These calculated values have been blurred a little, so none is exact

Compound	Symmetry	System	Functional	Remark	Result
cubic GaAs	-	Ga replacing an As atom paired with substitutional Se on the As sublattice	approximate HSE06	-	binding energy with the Fermi level at mid-gap 0.7 eV
diamond	-	Sn_C substitution beside Mg at a C site	approximate HSE06	-	association energy for Mg_C(-2) + Sn_C(0) → Mg_C–Sn_C(-2) 0.38 eV
hexagonal La2O3	-	Ge_La substitution paired with Hf in place of one La atom	approximate HSE06	the host may rearrange around Ge_La–Hf_La(0)	association energy for Ge_La(-1) + Hf_La(+1) → Ge_La–Hf_La(0) 0.24 eV
zinc-blende GaP	-	Te on P's site next to a vacancy of P	approximate HSE06	Te_P–v_P can rearrange into a lower defect; v_P can rearrange into a lower defect	stabilization energy of the pair in Te_P(+1) + v_P(-1) → Te_P–v_P(0) 0.88 eV
wurtzite GaN	-	Si on Ga's site next to a vacancy of N	approximate HSE06	-	reaction energy gain for Si_Ga(+1) + v_N(+1) → Si_Ga–v_N(+2) -1.66 eV
h-BN	P63/mmc	O substituting for N as a nearest neighbour of one Be atom in place of a host B atom	approximate HSE06	-	binding energy of the complex formed via Be_B(-1) + O_N(+1) → Be_B–O_N(0) 2.57 eV
wurtzite ZnO	P63mc	Li on Zn's site next to N on O's site	approximate HSE06	a level of Li_Zn(0) may be missing; Li_Zn probably holds its hole too weakly here	binding energy (positive if they attract) (between neutral defects) 0.72 eV
wurtzite AlN	-	Mg on the Al sublattice paired with one Ge atom in place of a host Al atom at nearest-neighbour distance	approximate HSE06	-	binding energy of the +1 complex 0.45 eV
cubic CaF2	-	complex of an yttrium atom occupying a calcium site and the fluorine vacancy	approximate HSE06	-	binding energy for all-neutral constituents 1.33 eV
m-HfO2	-	Al on Hf's site next to Ta on Hf's site	approximate HSE06	the host may rearrange around Al_Hf–Ta_Hf(+2); the host may rearrange around Al_Hf(+1)	binding energy for E_F pinned at the host's own trapped hole's level -0.1 eV
4H-SiC	-	empty Si lattice site as a nearest neighbour of substitutional O on the C site	approximate HSE06	v_Si can rearrange into a lower defect	binding energy at E_F = mid-gap 3.74 eV
alpha-quartz SiO2	P3221	As on Si's site next to interstitial H	approximate HSE06	As_Si–H_i(+2) is lower with its parts further apart	binding energy of the complex formed via As_Si(+1) + H_i(+1) → As_Si–H_i(+2) -1.44 eV